# ML estimates for known or invented materials (not first-principles results)

With ML-r²SCAN, we obtain for ZrAl8CdPt (P4/mmm) a maximum plasma energy ħω_p of 5.3 eV.
With ML-r²SCAN+U, we obtain for CsNiFeF6 (P1) a VB1–VB2 splitting in the spin channel of the VBM of 0.10 eV.
With ML-r²SCAN+rVV10, we obtain for La3PbTe2 (C2/c) a tensile modulus of 76 GPa.
With ML-r²SCAN, we obtain for In6AlCa (I-42m) an interband imaginary permittivity ε″ at 3 eV of 7.7.
With ML-r²SCAN, we obtain for MnRuPdGe (I-4m2) a Fermi-level density of states of 0.26 per eV per atom.
With ML-r²SCAN+U, we obtain for La2Mn2Nb2Cu2O13 (P2_1) a lowest energy among non-FM spin configurations, referenced to FM of -18 meV per magnetic atom.
Calculations on CaPtTa5 (P4/mmm) with ML-r²SCAN yield a ρ_calc of 14 g cm⁻³.
With ML-r²SCAN, we obtain for Hf3SiC2 (P63/mmc) an unscreened plasma energy of the conduction electrons of 4.8 eV.